Approximate values from a learned model for known or invented materials (not simulated directly)

| Compound | Method | Φ$_{Bn}$ [eV] |
|---|---|---|
| Al (111)/SnO (001) interface | ML-r²SCAN+rVV10 with HSE06 band edges | -0.28 |